- KPbLiF6 [P-31c]: ML-r2SCAN electronic band gap at the r2SCAN level without SOC 4.44 eV
- Cs2Ca2UO6 [C2/m]: ML-r2SCAN electronic band gap at the r2SCAN level without SOC 2.43 eV
- K6TeO6 [R-3]: ML-r2SCAN electronic band gap at the r2SCAN level without SOC 2.35 eV
- Na3Rb5H8 [R-3m]: ML-r2SCAN electronic band gap at the r2SCAN level without SOC 3.37 eV
- K2LiInBr4Cl2 [P-1]: ML-r2SCAN electronic band gap at the r2SCAN level without SOC 3.21 eV
- C24H34Cl4N2O4Rh [P-1]: ML-r2SCAN electronic band gap at the r2SCAN level without SOC 1.36 eV
- VMnFeSi [F-43m]: ML-r2SCAN electronic band gap at the r2SCAN level without SOC 0.22 eV
- C2H2F3NO [P21]: ML-r2SCAN electronic band gap at the r2SCAN level without SOC 5.01 eV